1. SiC(111)B [F4̄3m] on HgCdO₂(100) [C2/m]: ML-r2SCAN+rVV10 with HSE06 band edges hole barrier from SiC into HgCdO₂ 0.52 eV
2. MgAl₂C₂(0001) [P3̄m1] on NiSi₃P₄(100) [I4̄2m]: ML-r2SCAN+rVV10 with HSE06 band edges hole barrier from MgAl₂C₂ into NiSi₃P₄ -0.31 eV